Estimated by a model fitted to DFT

| Compound | Space group | Case | Functional | Result |
|---|---|---|---|---|
| HfO2 | - | substitutional Be on the Hf sublattice diffusing with a Hf vacancy, q = -6, polar orthorhombic | ML-predicted HSE06 | diffusion barrier 1.94 eV |
| HfSiO4 | I41/amd | N atom at an interstitial site carrying total charge -1, zircon-type | estimated HSE06 | activation energy for migration 1.41 eV |